Learned estimates of DFT results (not first-principles results):

ML-r2SCAN with HSE06 band edges predicts that a film of TiNi3 on InP(001) (remark: this method failed a lab check) has a hole barrier height of 0.98 eV.
ML-r2SCAN gives K6Rb4Cd5H30Os3Pd2 (space group P-3m1, No. 164) a valence-band separation Ev1 − Ev2 of 0.003 eV.